| compound | space group | case | method | remark | result |
|---|---|---|---|---|---|
| HfO2 with a BaPt overlayer, interfacial oxygen 4.5 nm⁻² | - | - | ML-DFT-r2SCAN | a learned potential made the glass | unrelaxed work of separation 2.64 J/m² |
| Ca7SiPb3F24 | R-3m | - | ML-HSE06 with spin-orbit coupling where it matters, over all directions | - | electron effective mass 1.62 electron masses |
| rhombohedral BiLuO2 | R-3m | neutral Bi-site vacancy, Bi-rich | ML-r2SCAN+rVV10 | - | formation energy 0.58 eV |
| film of Na (110) (Im-3m) on In2O3 (110) (Ia-3) | - | - | ML-r2SCAN+rVV10 with HSE06 band edges | this method failed a lab check | electron barrier -0.42 eV |
| orthorhombic Cd2MgO3 (110) | Imm2 | from the bulk band edges | ML-DFT-r2SCAN | - | ionization energy 5.80 eV |
| LaGaO3 (010)–Zn (0001) interface | - | - | ML-r2SCAN+rVV10 with HSE06 band edges | - | electron barrier 2.33 eV |
| monoclinic KCuHfS3 (100) | P21/m | - | ML-DFT-r2SCAN | - | ionization energy 1.95 eV |
| Pm-3m SrTiO3(110) on P6/mmm Li3N(10-10) | - | - | ML-r2SCAN+rVV10 with HSE06 band edges | - | valence offset (film less substrate) -2.76 eV |
| wurtzite-derived Mg2PN3 | - | Tb at the Mg position | ML-DFT-HSE06 | further charges may be stable; 4f levels left out | transition level above valence band (0/-1) 4.41 eV |
| amorphous boron calcium aluminum oxide (Ca/(B+Ca+Al) = 0.34, Al/(B+Ca+Al) = 0.26) | - | - | ML-r2SCAN with HSE06's shift | a learned potential made the glass; this method failed a lab check | predicted Tauc gap 6.37 eV |
| HfO2 with a largely disordered Ru3Lu overlayer, interfacial oxygen 4.5 nm⁻² | - | - | ML-DFT-r2SCAN | a learned potential made the glass | unrelaxed work of separation 3.93 J/m² |
| NiGa6 | Cmcm | - | ML-DFT-r2SCAN | - | shear modulus 29.0 GPa |
| cubic BaMgMnAl2Cl12 | Pn-3m | - | ML-DFT-r2SCAN | - | predicted band gap 4.13 eV |
| Ca2PdCuAs2 | P-6m2 | - | ML-DFT-r2SCAN | - | formation energy -1.00 eV per atom |
| Ni2Bi2O5 | Ima2 | - | ML-DFT-r2SCAN | - | electronic permittivity 6.72 |
| junction between KNbO3 and PbZrO3 grown on PbSnO3(001) | - | - | an ML model of a dielectric-dependent hybrid + SOC | this method failed a lab check | electron barrier from the first layer into the second 1.26 eV |